Values estimated by a neural network for materials that may not exist (not calculations)

We ran an ML model of the study of adsorption in HSE06 (starting from r2SCAN's structures) on the (10-10) HoV3Zn3Rh surface [P3m1] and found that its CO adsorption energy (HSE06) is -2.3 eV.
We ran an ML model of the study of adsorption in HSE06 (starting from r2SCAN+rVV10's structures) on the (10-10) La3BeVS7 surface [P63] and found that its CO adsorption energy (HSE06) is -0.5 eV.